These calculated values have been blurred a little, so none is exact

Formula & Symmetry & Case & Method & Transition level above valence band (-1/-2) [eV] \\
\hline
4H-SiC & P63mc & F on C's site next to a vacancy of Si & approximate HSE06 hybrid DFT & 2.22 \\